Within ML-r2SCAN meta-GGA, the (11-20) surface plane of SrPdWO6 (P312) is found to have a predicted gap at face of 0.5 eV.

Within ML-r2SCAN+rVV10, the (010) surface of Ca2SnS4 (Pnma) is found to have a predicted gap at face of 2.3 eV.

Within ML-r2SCAN meta-GGA, the (102) surface plane of CdPt(CN)4 (P42/mcm) is found to have a predicted gap at face of 3.1 eV.

Within ML-r2SCAN meta-GGA, the (001) surface plane of Al2SnSe (I-42d) is found to have a predicted gap at face of 0.8 eV.

Within ML-r2SCAN meta-GGA, the (111) surface plane of NiS2 (Pa-3) is found to have a predicted gap at face of 0.4 eV.

The (010) surface of K2NaAlP2 (Ibam) was studied in ML-r2SCAN+rVV10, where its predicted gap at face equals 1.4 eV.

The (100) surface of Zn3CdTe4 (P-43m) was studied in ML-r2SCAN+rVV10, where its predicted gap at face equals 1.6 eV.

Within ML-r2SCAN+rVV10, the (21-30) surface plane of GaP (P63mc) is found to have a predicted gap at face of 1.6 eV.

Within ML-r2SCAN+rVV10, the (001) surface plane of CdIn2SnAs4 (I-42m) is found to have a predicted gap at face of 0.1 eV.

Within ML-r2SCAN+rVV10, the (010) surface plane of K2CsInAs2 (Cmce) is found to have a predicted gap at face of 0.9 eV.

Within ML-r2SCAN meta-GGA, the (110) surface plane of Mg4P6N12O (I-43m) is found to have a predicted gap at face of 1.3 eV.

The (001) surface plane of Mg4GaH2O2F9 (Pnnm) was studied in ML-r2SCAN meta-GGA, where its predicted gap at face equals 5.1 eV.

The (201) surface plane of BaMg(AsO4)F (C2/c) was studied in ML-r2SCAN meta-GGA, where its predicted gap at face equals 4.3 eV.

Within ML-r2SCAN meta-GGA, the (01-12) surface plane of AgScS2 (R-3m) is found to have a predicted gap at face of 1.7 eV.

The (11-20) surface of VAgTeO6 (P312) was studied in ML-r2SCAN meta-GGA, where its predicted gap at face equals 0.4 eV.

Within ML-r2SCAN meta-GGA, the (401) surface plane of Gd12Nb3VO28 (C2/m) is found to have a predicted gap at face of 2.1 eV.

The (101) surface plane of Cu2RuO4 (Pnma) was studied in ML-r2SCAN meta-GGA, where its predicted gap at face equals 0.0 eV.

Within ML-r2SCAN meta-GGA, the (210) surface of Al4As3P (P-43m) is found to have a predicted gap at face of 1.0 eV.

Within ML-r2SCAN meta-GGA, the (011) surface of Mg4(SO4)3(SeO4) (P-1) is found to have a predicted gap at face of 4.6 eV.

The (110) surface plane of Ag2BeSnS4 (I-42m) was studied in ML-r2SCAN meta-GGA, where its predicted gap at face equals 0.7 eV.

The (11-1) surface of AgLuS2 (C2/c) was studied in ML-r2SCAN+rVV10, where its predicted gap at face equals 2.0 eV.

Within ML-r2SCAN meta-GGA, the (010) surface plane of LiNbO3 (P21/c) is found to have a predicted gap at face of 4.0 eV.

Within ML-r2SCAN+rVV10, the (001) surface plane of YOS (I4/mmm) is found to have a predicted gap at face of 1.9 eV.

The (001) surface of SrFe3S5 (P4) was studied in ML-r2SCAN+U, where its predicted gap at face equals 0.7 eV.

The (011) surface plane of Sn(SO3)2 (P21/c) was studied in ML-r2SCAN meta-GGA, where its predicted gap at face equals 1.9 eV.

The (20-1) surface plane of CoSi3B12Rh (C2) was studied in ML-r2SCAN meta-GGA, where its predicted gap at face equals 0.0 eV.

The (11-20) surface plane of YGaO3 (R-3c) was studied in ML-r2SCAN meta-GGA, where its predicted gap at face equals 3.7 eV.

Within ML-r2SCAN+rVV10, the (-111) surface plane of TeO2 (P-1) is found to have a predicted gap at face of 3.0 eV.

Within ML-r2SCAN meta-GGA, the (100) surface plane of BeZn3Se4 (P-43m) is found to have a predicted gap at face of 2.5 eV.

The (4-1-32) surface of Sc6MoO12 (R-3) was studied in ML-r2SCAN meta-GGA, where its predicted gap at face equals 2.1 eV.

Within ML-r2SCAN meta-GGA, the (30-31) surface plane of BaYBe3GaO7 (P63mc) is found to have a predicted gap at face of 3.4 eV.

The (101) surface of La2BiAgS5 (Pnma) was studied in ML-r2SCAN meta-GGA, where its predicted gap at face equals 1.1 eV.